CsNH2 [P21/m], (010) surface, from the bulk band edges; ML-HSE06 hybrid DFT; electron affinity (EA): 0.21 eV
VSi64 [P-43m, No. 215], (110) surface plane, from the bulk band edges; ML-r2SCAN meta-GGA; electron affinity (EA): 4.49 eV
Sb2S3 [P-3m1], (02-21) surface, from the bulk band edges; ML-r²SCAN+rVV10; electron affinity (EA): 4.51 eV
In4Ti3O12 [R-3, No. 148], (10-11) surface plane, from the bulk band edges; ML-r2SCAN meta-GGA; electron affinity (EA): 4.06 eV
NaCe5S8 [I-4], (100) surface, from the bulk band edges; ML-HSE06 hybrid DFT; electron affinity (EA): 2.86 eV
Y3AcO6 [P2_1/c, No. 14], (011) surface plane, from the bulk band edges; ML-r2SCAN meta-GGA; electron affinity (EA): 0.70 eV
Mg2IrF8 [C2/m], (001) surface, from the bulk band edges; ML-HSE06 hybrid DFT; electron affinity (EA): 6.92 eV
Ba2Ge [Pnma], (101) surface, from the bulk band edges; ML-r2SCAN meta-GGA; electron affinity (EA): 2.09 eV
Ag2GaAlTe4 [I-42m, No. 121], (101) surface plane, from the bulk band edges; ML-HSE06 hybrid DFT; electron affinity (EA): 4.37 eV
SrIn2As2 [P2/m], (10-1) surface, from the bulk band edges; ML-HSE06 hybrid DFT; electron affinity (EA): 2.84 eV
Mg3CrN4 [I-42m], (110) surface, from the bulk band edges; ML-r2SCAN meta-GGA; electron affinity (EA): 3.16 eV
Zn2GeO4 [Pbca, No. 61], (100) surface plane, from the bulk band edges; ML-r2SCAN meta-GGA; electron affinity (EA): 4.54 eV